Rough figures, taken from calculations and perturbed at random

Formula & Symmetry & Case & Functional & Result \\
\hline
monoclinic HfO2 & - & complex of N at an O site and interstitial Cu & approximate HSE06 & binding energy of the 0 complex 0.66 eV \\
4H-SiC & P63mc & H interstitial with H at an interstitial site as its nearest neighbour & approximate HSE06 & binding energy (positive if they attract) (H_i(+1) + H_i(+1) → H_i–H_i(+2)) 0.17 eV \\
diamond cubic Si & Fd-3m & one C atom in an interstitial position directly beside the Ge_Si substitutional defect & approximate HSE06 & transition level above valence band (+1/0) -0.01 eV \\